README: all listed values are machine-learned estimates of what the stated method would give and should not be cited as calculations or measurements. Some random noise has been added.

For the relaxed separation work for the Sb(0001)/S-terminated Ti$_{2}$SC(0001) junction incorporating fluorine at 12.3 atoms per nm² (remark: this method has passed no lab check, and failed one on pairs that react), the surrogate r²SCAN+rVV10 value is 0.6 J/m².
In this work, the binding energy E_b (neutral defects, positive if bound) for a C–Li defect pair (C_i–Li_i) in CuAu-I ordered InGaAs2 (P-4m2, alloy in an ordered configuration) at the surrogate HSE06 level is 0.35 eV.
What does surrogate HSE06 give for the pair binding energy for neutral pair from neutral constituents (energy released on pairing) of a Bi–La defect pair (Bi_Ga–La_Ga) in zincblende gallium phosphide (F-43m, No. 216)? 0.6 eV.
Entry for an interface holding manganese at an areal density of 11.9 nm^-2 between TiAl(101) and LiCl(110) (remark: this method failed a lab check: a work of adhesion's change between two substrates): surrogate r²SCAN+rVV10 work of adhesion (energy per area to part the interface into relaxed surfaces, leaving the impurity where the energy is lower) = 0.9 J/m².
Method: surrogate r2SCAN; property: interfacial segregation energy (energy at the preferred interface site, taking the semiconductor interior as zero); structure: a single tin atom replacing Si at the Si(110) face beneath a layer of Y (remark: an idealized interface); value: -0.44 eV.
In the case of Nb(110) on Mo$_{2}$C(111) with hydrogen at an areal density of 10.2 nm^-2 where the two meet (remark: this method has passed no lab check, and failed one on pairs that react), the relaxed film-substrate work of separation from surrogate r²SCAN+rVV10 is 3.4 J/m².
As for Bi(0001) on NiSi(011) with 9.1 chlorine atoms per square nanometre trapped beneath the film (remark: this method has passed no lab check, and failed one on pairs that react), the relaxed work of separation (impurity left on the energetically preferred surface) with surrogate r²SCAN+rVV10 comes out at about 0.4 J/m².
The short answer is that the surrogate HSE06 capture energy (drop in energy on adding one neutral interstitial to the neutral cluster) for the complex formed when an extra oxygen atom between lattice sites joins the vacancy-centred Sn4V cluster in diamond-cubic germanium (#227) is about 1.08 eV.
As for substitutional indium placed at the Ta-on-SiGe(110) interface (remark: an idealized interface), the interfacial segregation energy (energy at the preferred interface site, taking the semiconductor interior as zero) with surrogate r2SCAN comes out at about -0.9 eV.
Modelling a nearest-neighbor Au$_\text{Si}$–Sr$_\text{Si}$ pair in zinc-blende GeSi (ordered alloy) with surrogate HSE06, one finds that the binding energy (positive if they attract) (between neutral defects) is about 0.9 eV.
System: Ba on Si's site next to interstitial W in diamond cubic Si (Fd-3m); functional: surrogate HSE06; association energy (isolated defects minus complex) for neutral pair from neutral constituents: 2.36 eV.
